melt-quenched amorphous gallium-arsenic-selenium (13 at.% Ga, 27 at.% As and 60 at.% Se) by an ML model of a learned potential → ρ 4.41 g/cm3
melt-quenched amorphous Si<sub>28.6</sub>Al<sub>10.6</sub>O<sub>36.5</sub>N<sub>24.3</sub> by an ML model of a learned potential → ρ 2.73 g/cm3